Estimates for ideal, clean interfaces

[estimated r2SCAN+rVV10] Li2Te(111) on Sr2ZnN2(001): work of interfacial separation = 0.9 J/m^2
[estimated r2SCAN+rVV10] Os(10-10) on SnWO4(010) (remark: this method failed a lab check: work of separation): work of interfacial separation = 1.4 J/m^2
[estimated r2SCAN+rVV10] P6/mmm YCu5(0001) on P-6m2 MoC(10-11): work of interfacial separation = 3.2 J/m^2
[estimated r2SCAN+rVV10] Pnma ZrGe(001) on Im-3m V(110): work of interfacial separation = 3.5 J/m^2